Predictions of a model fitted to DFT for real and hypothetical materials (not simulated directly).

Ba3Ni2CrO9 [P-4, No. 81] by ML-r2SCAN+U -> predicted band gap 0.33 eV